Surrogate-model predictions

When a P_Y substitution beside substitutional N on the O sublattice in cubic Y2O3 in Ia-3 is calculated with ML-predicted HSE06 (remark: shallow levels aren't counted), the ε(-1/-3) above the valence band maximum is 5.05 eV.
We ran estimated HSE06 on a nearest-neighbor pair of an extra, interstitial Cr atom and Al on the Zr site in HfZrO4 in Pc (an ordered alloy) (remark: shallow levels aren't counted) and found that its transition level above valence band (-2/-3) is 5.41 eV.
We ran ML-estimated HSE06 on a complex of Be replacing an In atom and a Ge_In substitution in cubic In2O3 (remark: shallow levels aren't counted) and found that its E(+1/0) − E_VBM is 0.96 eV.
We ran estimated HSE06 on Ta on Hf's site next to interstitial H in hafnon, HfSiO4 (remark: shallow levels aren't counted) and found that its ε(+2/0) − E_V is 3.94 eV.
When the Nb_Ga-S_N pair in wurtzite GaN is calculated with ML-HSE06 (remark: shallow levels aren't counted), the +3/+2 thermodynamic level below the CBM is 1.85 eV.
When iron replacing a germanium atom beside carbon on the silicon site in zinc-blende SiGe (an ordered alloy) is calculated with ML-HSE06, the energy released by the reaction C_Si(0) + Fe_Ge(0) → C_Si–Fe_Ge(0) is 0.34 eV.
When the Be_C-Ge_Si pair in 4H-SiC is calculated with ML-estimated HSE06, the E_B (neutral) is 0.45 eV.
We ran ML-estimated HSE06 on In at a site normally held by Sn directly beside the Sr-on-Sn substitution in rutile SnO2 and found that its stabilization energy of the pair in In_Sn(0) + Sr_Sn(0) → In_Sn–Sr_Sn(0) is 0.94 eV.
We ran ML-estimated HSE06 on Zr-site Fe with an adjacent Zr vacancy with charge -4 in ZrO2 (tetragonal) and found that its rate-limiting migration barrier is 2.83 eV.
When F substituting for O and Sn substituting for Al side by side in θ-Al2O3 is calculated with ML-estimated HSE06, the binding energy (positive if they attract) (Fermi level at the conduction band's bottom) is 1.62 eV.
When a nearest-neighbor pair of a vacancy on the P site and Ag at an In site in zinc-blende InP is calculated with estimated HSE06 (remark: shallow levels aren't counted), the ε(+1/-1) referenced to the valence band edge is 0.71 eV.
When a nearest-neighbor pair of a Li_i interstitial and Pt in place of one Ge atom in germanium is calculated with surrogate HSE06 (remark: shallow levels aren't counted), the 0/-1 thermodynamic level (from VBM) is 0.43 eV.
When Zr at a Hf site paired with a Be interstitial in polar orthorhombic HfO2 is calculated with estimated HSE06, the neutral complex dissociation energy is 0.1 eV.
When a complex of Al in place of one Ga atom and F substituting for Sb in GaSb-I is calculated with ML-predicted HSE06, the binding energy in the neutral charge state is 0.55 eV.
When interstitial W [+2] in LiTaO3 in R3c (rhombohedral) is calculated with ML-r2SCAN, the migration enthalpy is 2.05 eV.
When one F atom in place of a host S atom directly beside Nb occupying one W site in 2H-WS2 in P63/mmc is calculated with ML-predicted HSE06, the Fermi-level-dependent binding energy at mid-gap is 0.86 eV.
We ran ML-predicted HSE06 on Se substituting for O directly beside As on the O sublattice in InGaZnO4 in P2/m (an ordered alloy) and found that its fixed-charge binding energy for As_O(+1) + Se_O(0) → As_O–Se_O(+1) is 0.83 eV.
We ran estimated HSE06 on Se replacing an O atom paired with the O vacancy in quartz-type GeO2 (remark: shallow levels aren't counted) and found that its ε(+2/0) referenced to the valence band edge is 2.64 eV.
When a complex of beryllium on the aluminum site and a Co_i interstitial in w-AlN is calculated with estimated HSE06 (remark: shallow levels aren't counted), the location of ε(+1/0) above the valence band edge is 2.42 eV.
We ran ML-predicted HSE06 on an Al atom occupying a Si site next to Te substituting for O in quartz (SiO2) in P3221 and found that its binding energy of the +1 complex is 3.21 eV.
When calcium at a gallium site next to an extra, interstitial fluorine atom in β-Ga2O3 is calculated with ML-predicted HSE06, the E_B (neutral) is 1.14 eV.
When the S_Si-Li_i pair in diamond cubic Si in Fd-3m is calculated with ML-predicted HSE06, the fixed-charge binding energy for S_Si(0) + Li_i(+1) + e⁻ → S_Si–Li_i(0) is 0.78 eV.
We ran ML-HSE06 on Al substituting for Mo next to Se on the S site in 2H-MoS2 in P63/mmc and found that its binding energy (positive if they attract) (Fermi level at the conduction band's bottom) is -0.03 eV.
We ran ML-predicted r2SCAN on the interstitial W atom in the +2 charge state in Sc2O3 in Ia-3 (bixbyite) and found that its migration barrier is 2.31 eV.